Learned estimates of DFT results for known or invented materials (not first-principles results)

Crystal  Space group  Method  Result
SrCa2Ge3  P4/mmm  ML-r2SCAN meta-GGA  real part of the relative permittivity at 633 nm -5.4
Tl2CdGeSe4  I-42m, No. 121  ML-HSE06 hybrid DFT  estimated SOC-corrected minimum direct gap 0.97 eV